ML estimates for materials that may not exist (not calculations):

When hexagonal AsCZr₂ [P6₃/mmc, hexagonal] is calculated with ML-r2SCAN, the daylight transmission at 10 nm thickness is 29.9 %.
When Pd3PtAl3Ge [R3] is calculated with ML-r2SCAN, the daylight transmission at 10 nm thickness is 20.2 %.
When monoclinic Ge₂SnTe₃Y₆ [C2/m, monoclinic] is calculated with ML-r2SCAN, the daylight transmission at 10 nm thickness is 40.4 %.
We ran ML-r2SCAN on orthorhombic Au₄Ga₂Sn [Cmmm, orthorhombic] and found that its daylight transmission at 10 nm thickness is 20.1 %.